Properties predicted by machine learning for real and hypothetical materials (not calculations).

ML-r2SCAN predicts that ordered RhSb0.5As0.5 [P2_1/c, No. 14] has a predicted band gap of 0.00 eV. ML-r2SCAN+rVV10 predicts that NbAs2PF20 [P-1, No. 2] has a predicted band gap of 5.10 eV.